Calculated results with some random noise added

* alpha-quartz SiO2 (P3221), N on O's site next to a vacancy of O: approximate DFT-HSE06 (remark: N_O–v_O(0) has rearranged away from the named sites) binding energy E_b (energy cost of separating the pair) for N_{O}^{×} + V_{O}^{×} ⇌ (N_{O}–V_{O})^{×} 1.67 eV
* zinc blende ZnS (F-43m, no. 216), Al_{i} diffusion, 3+ charge state: approximate DFT-HSE06 (remark: In r2SCAN a form with the displaced host atom further from the guest, or the host further rearranged, lies up to 0.3 eV below the lowest compact form) 3D migration energy barrier E_m 1.9 eV
* beta-gallium oxide, Li at the Ga position adjacent to Fe at the Ga position: approximate DFT-HSE06 binding energy E_b (energy cost of separating the pair) for Fermi energy at mid-gap -0.19 eV
* 4H-silicon carbide, Cl at the C position adjacent to Al at the Si position: approximate DFT-HSE06 (+2/+1) thermodynamic transition level above the valence band edge 2.43 eV